| crystal | symmetry | system | theory | remark | result |
|---|---|---|---|---|---|
| YLuO$_{3}$/SrZrO$_{3}$ interface, (001) orientation, at the in-plane lattice constant of SrHf$_{0.75}$Ti$_{0.25}$O$_{3}$ | - | - | an ML model of a dielectric-dependent hybrid+SOC | this method failed a lab check | valence band offset ΔE$_{v}$ (positive if lower in SrZrO$_{3}$) 1.0 eV |
| Y$_{4}$Sc$_{2}$U$_{3}$Ge$_{15}$Se$_{3}$(001) slab | Pmmn, orthorhombic | - | ML-DFT (r2SCAN) | - | surface energy γ 0.3 J m⁻² |
| Pm-3m LaZn(110) on Immm K2PtS2(013), fit 2 | - | - | ML-r2SCAN+rVV10 | this method failed a lab check | W$_{sep}$ 1.0 J m⁻² |
| Ti12In4Si3CNO3 | R-3m | (01-15) surface | ML-DFT (r2SCAN) | - | workfunction 3.8 eV |